Estimates for ideal, clean interfaces

surrogate r2SCAN+rVV10 gives Pbcn W2C(010) on P6422 TaSi2(10-11) a work of separation of 4.36 J/m². surrogate r2SCAN+rVV10 predicts that MgO₂H₂(0001) (P-3m1) covered by Zn₂V₂O₇(110) (C2/m) has a work of separation of 0.5 J/m².